## WSe2(0001) on top of GdVO4(100)
ML-r2SCAN+rVV10 with HSE06 band edges results
remark: 4f levels left out
valence offset (film less substrate): 3.30 eV